Learned estimates of DFT results for known or invented materials

Within ML-r2SCAN+rVV10, a cubic IrP<sub>3</sub>(110)/cubic Ge(100) junction (remark: this method failed a lab check) is found to have a work of separation of 2.05 J/m^2.